intermetallic PrGa6 is characterized by an ML-estimated work function of 4.48 eV.